## RbLaSe4 in P4/nbm, tetragonal
ML-DFT (r2SCAN) results
mean lattice thermal conductivity with one isotope of each element at 300 K by the Boltzmann equation in r2SCAN: 1.33 W/(m K)

## Mg4Sc4Si4Te3Se9 in C2/c, monoclinic
ML-r²SCAN+rVV10 results
shear modulus: 28.1 GPa

## YPd3/diamond(110) contact
ML-r²SCAN with HSE06 band edges results
remark: this method failed a lab check
electron barrier: 4.12 eV

## Mn3Co3Si2(01-18) surface in R3m, rhombohedral
ML-DFT (r2SCAN) results
adsorption energy of CH3 by r2SCAN: 0.08 eV

## amorphous Ta37Na35Sb28 oxide
ML-DFT (r2SCAN) results
remark: a learned potential made the glass
static dielectric constant: 12.9

## Mg2WMo5S8(102) surface in P1, triclinic, from the bulk band edges
ML-hybrid DFT (HSE06) results
ionization energy: 5.18 eV

## amorphous C76Si15K9 (mass density 2.921 g cm⁻³)
ML-r²SCAN+rVV10 results
remark: a learned potential made the glass
Young's modulus: 297 GPa

## interface of Zn0.75Cd0.25S0.5Te0.5 with CdSe, strained to InAs (001)
ML-HSE06 + spin-orbit coupling results
remark: this method failed a lab check
electron barrier from the first layer into the second: -0.74 eV